# Surrogate-model predictions for materials that may not exist

ML-r²SCAN gives the (110) facet of Ba2Ca6U2GaPN12 in Pmn2_1, orthorhombic an E_surf of 1.02 J m⁻².
an ML model of a dielectric-dependent hybrid + spin-orbit coupling predicts that SrxPb1−xSnO3 (x = 0.5)/LaScO3 on BaSnO3(001) (remark: this method failed a lab check) has a valence band offset Ev(first layer) − Ev(second layer) of 0.37 eV.